Within ML-r2SCAN shifted to the HSE06 gap, LuZnPdO<sub>4</sub> (Imma) is found to have a direct absorption at 589 nm of 2.2 per μm.
Within ML-r2SCAN, La<sub>7</sub>Pd<sub>3</sub> (P6<sub>3</sub>mc) is found to have a reflectance (550 nm) of 64.3 %.
Within ML-r2SCAN, La<sub>6</sub>NdMnZn<sub>6</sub>Si<sub>10</sub> (Cmcm) is found to have an elastic constant (C12) of 45 GPa.
Within ML-r2SCAN, La2ZnIn (P4/mmm) is found to have a reflectance (633 nm) of 58.6 %.